{"formula": "Li₆WO₇", "sg": "P3₁12", "xc": "ML-HSE06 hybrid DFT", "estimated band gap [eV]": 4.2}
{"formula": "Pr3YSb5", "sg": "P63/mcm", "xc": "ML-HSE06 hybrid DFT", "remark": "4f levels left out", "estimated band gap [eV]": 0.0}
{"formula": "Nb₃In₂Sb₄Pb₆S₁₈", "sg": "P3̄", "xc": "ML-HSE06 hybrid DFT", "estimated band gap [eV]": 0.2}
{"formula": "Au₃Li₂CuF₉", "sg": "P1̄", "xc": "ML-HSE06 hybrid DFT", "estimated band gap [eV]": 1.4}
{"formula": "BaMg2O3", "sg": "Amm2", "xc": "ML-HSE06 hybrid DFT", "estimated band gap [eV]": 4.5}
{"formula": "Pd6GaBi", "sg": "R3c", "xc": "ML-HSE06 hybrid DFT", "estimated band gap [eV]": 0.0}
{"formula": "LiMg6ScO8", "sg": "Fm-3m", "xc": "ML-HSE06 hybrid DFT", "estimated band gap [eV]": 6.8}
{"formula": "CsBaAlSe₃", "sg": "C2/c", "xc": "ML-HSE06 hybrid DFT", "estimated band gap [eV]": 3.4}
{"formula": "KLuMg₆S₈", "sg": "R3̄m", "xc": "ML-HSE06 hybrid DFT", "estimated band gap [eV]": 3.6}
{"formula": "Ba3Mg6P8C2N6", "sg": "Cc", "xc": "ML-DD-RSH-CAM with spin-orbit coupling", "estimated band gap [eV]": 2.8}
{"formula": "Ba2LaInO5", "sg": "Cmc21", "xc": "ML-GW (G₀W₀@r2SCAN)", "estimated band gap [eV]": 4.3}
{"formula": "Rb₂PH", "sg": "Pnma", "xc": "ML-HSE06 hybrid DFT", "estimated band gap [eV]": 2.0}
{"formula": "K₂SnAs₂", "sg": "Ibam", "xc": "ML-GW (G₀W₀@r2SCAN)", "estimated band gap [eV]": 2.0}
{"formula": "YHgS₂", "sg": "Pnnm", "xc": "ML-HSE06 hybrid DFT", "estimated band gap [eV]": 2.3}
{"formula": "TlInP₂S₇", "sg": "C2", "xc": "ML-G0W0 with spin-orbit coupling", "estimated band gap [eV]": 3.3}
{"formula": "ZrSn₂O₆", "sg": "Cmmm", "xc": "ML-HSE06 hybrid DFT", "estimated band gap [eV]": 3.5}
{"formula": "YGa₄AuS₇", "sg": "P1̄", "xc": "ML-DD-RSH-CAM with spin-orbit coupling", "estimated band gap [eV]": 2.9}
{"formula": "ErCo₅P₃", "sg": "Pnma", "xc": "ML-HSE06 hybrid DFT", "remark": "4f levels left out", "estimated band gap [eV]": 0.0}
{"formula": "CsFePO₄", "sg": "P2₁/c", "xc": "ML-HSE06 hybrid DFT", "estimated band gap [eV]": 4.0}
{"formula": "SnOS", "sg": "R3̄m", "xc": "ML-HSE06 hybrid DFT", "estimated band gap [eV]": 2.3}
{"formula": "CaIr₂O₅", "sg": "Cmc2₁", "xc": "ML-HSE06 hybrid DFT", "estimated band gap [eV]": 0.0}
{"formula": "IrB₆C", "sg": "Amm2", "xc": "ML-DD-r2SCANH", "estimated band gap [eV]": 0.6}
{"formula": "SrTiTe₃", "sg": "R3̄c", "xc": "ML-GW (G₀W₀@r2SCAN)", "estimated band gap [eV]": 0.4}
{"formula": "Br₂Au₂InAs", "sg": "P3m1", "xc": "ML-HSE06 hybrid DFT", "estimated band gap [eV]": 0.7}